Ru₂Ba₅O₉Br₂ [P6₃/mmc] by ML-r2SCAN meta-GGA (remark: without LO-TO splitting) -> highest optical phonon frequency at Γ 769 cm-1
BaTi8O16 [P-1] by ML-r²SCAN+U -> ΔH_f -3.32 eV atom⁻¹
Hg0.5625Zn0.4375S/Sn on Si0.75Ge0.25(110) by ML-HSE06 + SOC (remark: this method failed a lab check) -> CBM of the second layer relative to the first layer 0.48 eV
AlMnCo₂ [Fm3̄m], single Co ↔ Mn site swap, charge: 0 by ML-r2SCAN meta-GGA -> energy required to interchange two atoms on nearby lattice sites 0.01 eV
P21/m ZrSe3(001) on P63mc CdSe(0001)A by ML-r²SCAN+rVV10 (remark: this method failed a lab check) -> separation work 0.30 J/m2
Lu3Zr on amorphous HfO2 by ML-r2SCAN meta-GGA (remark: a learned potential made the glass; this method failed a lab check) -> eWF 3.33 eV
rutile-type germanium dioxide (110)/niobium(110) interface by ML-r²SCAN+rVV10 (remark: this method failed a lab check) -> ideal work of separation (W_sep) 2.71 J/m2
amorphous Si54Hf33Zr9B4 oxynitride with 16% N by ML-r²SCAN+rVV10 (remark: a learned potential made the glass) -> density (d) 4.99 g/cm3
ZnRh₆Y₅ [Immm] by ML-r2SCAN meta-GGA -> ΔH_f -0.79 eV atom⁻¹
ZnNi₂Mg [Cm] by ML-r2SCAN meta-GGA -> shear elastic modulus 52 GPa
gallium phosphide (110) with a Ti₂Ga₃ overlayer by ML-r2SCAN meta-GGA -> areal energy density of the interface 0.76 J/m2
TaScO₄ [I4₁/a] by ML-r2SCAN meta-GGA -> static dielectric constant κ 39.7
crystalline YZrN₂ electrode on a-Al₂O₃, with 7 interfacial O atoms per nm² by ML-r2SCAN meta-GGA (remark: a learned potential made the glass; this method failed a lab check) -> eWF 4.34 eV
ZrC on AlGaN2(000-1) by ML-r2SCAN meta-GGA -> areal energy density of the interface -0.12 J/m2
Rh₃Ru₂Ir₁₄Co₃V₂ [P6₃/mmc] by ML-r2SCAN meta-GGA -> ΔH_f -0.17 eV atom⁻¹
RuP₄ [P1̄], point defect Si_P by ML-r²SCAN with HSE06 band edges (remark: further charges may be stable) -> donor level (+/0) above E_v 0.27 eV